Calculated results with some random noise added

## wurtzite GaN (space group P63mc), C on Ga's site next to a vacancy of N
approximate HSE06 hybrid DFT results
remark: C_Ga–v_N can rearrange into a lower defect
E_b ((C_Ga–V_N)^{0} formed from C_Ga^{+} + V_N^{-}, positive = bound): 2 eV

## zinc-blende CdTe (space group F-43m), Na on Cd's site next to interstitial H
approximate HSE06 hybrid DFT results
E_b (neutral defects, positive = bound): 2.06 eV

## zinc-blende InP (space group F-43m), Cd on In's site next to Mg on In's site
approximate HSE06 hybrid DFT results
remark: the host may rearrange around Cd_In–Mg_In(0)
E_b (p-type limit, E_F = E_v, positive = bound): 0.12 eV

## monoclinic HfO2 (space group #14), (In_Hf–Nb_Hf) defect complex
approximate HSE06 hybrid DFT results
E_b (neutral defects, positive = bound): 3.33 eV

## quartz (SiO2) (space group #154), (B_Si–F_O) defect complex
approximate HSE06 hybrid DFT results
remark: B_Si–F_O(-2) has rearranged away from the named sites
E_b ((B_Si–F_O)^{2-} formed from B_Si^{-} + F_O^{-}, positive = bound): -1.11 eV

## HfZrO4 (space group #7), (Al_Hf–Sc_Hf) defect complex, an ordered alloy
approximate HSE06 hybrid DFT results
remark: the host may rearrange around Al_Hf–Sc_Hf(+1); the host may rearrange around Al_Hf(+1)
E_b ((Al_Hf–Sc_Hf)^{+} formed from Al_Hf^{+} + Sc_Hf^{0}, positive = bound): 1.66 eV

## monoclinic ZrO2, (C_O–Sc_Zr) defect complex
approximate HSE06 hybrid DFT results
E_b ((C_O–Sc_Zr)^{+} formed from C_O^{2+} + Sc_Zr^{-}, positive = bound): 0.72 eV

## Si, (Sn_Si–Ni_i) defect complex
approximate HSE06 hybrid DFT results
E_b (p-type limit, E_F = E_v, positive = bound): -0.04 eV

## bixbyite In2O3, (Ga_In–Si_In) defect complex
approximate HSE06 hybrid DFT results
E_b (neutral defects, positive = bound): 0.19 eV

## θ-Al2O3, (F_O–V_O) defect complex
approximate HSE06 hybrid DFT results
E_b (n-type limit, E_F = E_c, positive = bound): 0.58 eV

## beta-Si3N4 (space group P63/m), Al on Si's site next to Hf on Si's site
approximate HSE06 hybrid DFT results
E_b (neutral defects, positive = bound): -0.14 eV

## h-BN, (C_B–N_B) defect complex
approximate HSE06 hybrid DFT results
remark: the host may rearrange around N_B(-1)
E_b ((C_B–N_B)^{-} formed from C_B^{0} + N_B^{-}, positive = bound): 1.19 eV